The following values are all machine-learning estimates of the named functional's results, rather than calculations or measurements. Some random noise has been added.

The table lists the ML-predicted r2SCAN+rVV10 film-substrate work of separation (including relaxation, with the impurity remaining on the surface where it is more stable) for B-terminated aluminium diboride-structured zirconium diboride (0001) covered first with 5.1 fluorine atoms per square nanometre and then with lanthanum(111) (remark: this method has passed no lab check, and failed one on pairs that react) as 4.3 J/m2.
The ML-predicted r2SCAN+rVV10 functional places the relaxed work of adhesion for an interface holding oxygen at a dose of 1.2e15 cm^-2 between silver(111) and silica(001) (α-cristobalite type) (remark: this method failed a lab check: a work of adhesion's change between two substrates) at 1.95 J/m2.
Turning to the iridium(111)/antifluorite-structured sodium oxide (111) junction incorporating fluorine at 0.44 monolayer coverage (remark: not checked against measurements), the ML-predicted r2SCAN work of separation amounts to 1.0 J/m2.
The entry for platinum(111) deposited over fluorine at a coverage of 3/4 ML on rhombohedral oxyfluoride-structured yttrium oxyfluoride (0001) (remark: not checked against measurements) records the ML-predicted r2SCAN relaxed separation work as 0.7 J/m2.
As for the chromium(110)/MnP-structured nickel germanide (210) junction incorporating 1.2e15 nitrogen atoms per square centimetre (remark: this method has passed no lab check, and failed one on pairs that react), the relaxed work of separation with ML-predicted r2SCAN+rVV10 comes out at 1.21 J/m2.
If you need the interfacial work of separation for niobium(110) on zircon-structured hafnium silicate (101) with 9.7e14 atoms/cm² of manganese where the two meet (remark: not checked against measurements), ML-predicted r2SCAN gives 2.0 J/m2.
Note on an overlayer of copper(111) on Co2Si-structured dinickel silicide (210) with 0.45 ML of sulfur at the buried interface (remark: this method has passed no lab check, and failed one on pairs that react): work of separation with ML-predicted r2SCAN+rVV10 is 1.59 J/m2.
In the case of palladium(111) bonded to silicon nitride (10-10) (β-silicon nitride type) with carbon at an areal density of 7.9 nm^-2 in between (remark: not checked against measurements), the relaxed work of separation from ML-predicted r2SCAN is 1.9 J/m2.
